Values estimated by a neural network for real and hypothetical materials (not first-principles results).

We ran ML-r2SCAN on SrScLaPt2 (I-4m2) and found that its wavelength (dip in reflectance) is 426 nm.

When Zr₂TiIr₉ (P4/mmm) is calculated with ML-r2SCAN, the wavelength (dip in reflectance) is 622 nm.

We ran ML-r2SCAN on SrAu3Zn (I4mm) and found that its wavelength (dip in reflectance) is 699 nm.

We ran ML-r2SCAN on Sc₃NbV₁₂ (Pnn2) and found that its wavelength (dip in reflectance) is 472 nm.

We ran ML-r2SCAN on Y₂AuZn₅ (Cmcm) and found that its wavelength (dip in reflectance) is 406 nm.

When SrMgSc₂ (Cmcm) is calculated with ML-r2SCAN, the wavelength (dip in reflectance) is 523 nm.

We ran ML-r2SCAN on CoMnS₃ (R3c) and found that its wavelength (dip in reflectance) is 601 nm.

When Sr5Al12Ga4Ag19Au3 (R-3) is calculated with ML-r2SCAN, the wavelength (dip in reflectance) is 525 nm.

When AgAl₅Zr₂ (Fmm2) is calculated with ML-r2SCAN, the wavelength (dip in reflectance) is 509 nm.

When BaHfP (P4/nmm) is calculated with ML-r2SCAN+rVV10, the wavelength (dip in reflectance) is 575 nm.

We ran ML-r2SCAN on AuZr₂S₄ (Fd3̄m) and found that its wavelength (dip in reflectance) is 479 nm.

When Ti5Si (Cmmm) is calculated with ML-r2SCAN, the wavelength (dip in reflectance) is 489 nm.

We ran ML-r2SCAN on Mg₂Rh₁₂P₇ (P6̄) and found that its wavelength (dip in reflectance) is 562 nm.

When BaSr₂As (P4mm) is calculated with ML-r2SCAN+rVV10, the wavelength (dip in reflectance) is 522 nm.

When CaLa3Pd8 (R3m) is calculated with ML-r2SCAN, the wavelength (dip in reflectance) is 503 nm.

We ran ML-r2SCAN on Sn3Ge3Ir (R-3) and found that its wavelength (dip in reflectance) is 559 nm.

We ran ML-r2SCAN on HfNiPdRh (F4̄3m) and found that its wavelength (dip in reflectance) is 537 nm.

When HfRh₇As₂ (I4/mmm) is calculated with ML-r2SCAN, the wavelength (dip in reflectance) is 569 nm.

We ran ML-r2SCAN+rVV10 on Pd₂SbSe₂ (P6₃/mmc) and found that its wavelength (dip in reflectance) is 626 nm.

We ran ML-r2SCAN on TbMgPtAg (F4̄3m) and found that its wavelength (dip in reflectance) is 451 nm.

We ran ML-r2SCAN on Gd₉Y₃Si₂₀ (Amm2) and found that its wavelength (dip in reflectance) is 448 nm.

We ran ML-r2SCAN on Sc₅Ag₆In (Immm) and found that its wavelength (dip in reflectance) is 454 nm.

When AgGa₂S₄ (P4̄2m) is calculated with ML-r2SCAN+rVV10, the wavelength (dip in reflectance) is 614 nm.

When Sr₂InCu₂Ni₂Sn (P3̄m1) is calculated with ML-r2SCAN, the wavelength (dip in reflectance) is 488 nm.

We ran ML-r2SCAN on ScMg2Au2Ga2 (R-3m) and found that its wavelength (dip in reflectance) is 533 nm.

We ran ML-r2SCAN on SrSc₆Ag₄ (P6̄m2) and found that its wavelength (dip in reflectance) is 484 nm.

When Ba2In4Mg3Ge (P-4m2) is calculated with ML-r2SCAN, the wavelength (dip in reflectance) is 542 nm.

We ran ML-r2SCAN on Hf4PtAg (P4/mmm) and found that its wavelength (dip in reflectance) is 562 nm.

When Cu₃Pt₂RhTe₆ (P3̄1m) is calculated with ML-r2SCAN, the wavelength (dip in reflectance) is 517 nm.

When TiMnGaC (P3̄m1) is calculated with ML-r2SCAN, the wavelength (dip in reflectance) is 501 nm.

We ran ML-r2SCAN on Sr₄Ga₃Ge (Pmm2) and found that its wavelength (dip in reflectance) is 508 nm.

When TaNiRePd (I4̄m2) is calculated with ML-r2SCAN, the wavelength (dip in reflectance) is 513 nm.